# Learned estimates of DFT results for possibly hypothetical materials (not calculations)

When TlTbTe2O6 (101) (space group Pnma) is calculated with ML-r2SCAN (remark: 4f levels left out), the ionization potential is 5.52 eV.